Surrogate-model predictions

fluorite-type NiSi₂(111) on top of antiperovskite Ti₃InN(111) by estimated r²SCAN+rVV10 -> work of interfacial separation 3.14 J m⁻²